Surrogate-model predictions

I4/mmm NbPd3(001) on Pnma GdScO3(100) by ML-r²SCAN+rVV10 (remark: this method failed a lab check: work of separation) → work of separation 2.43 J/m²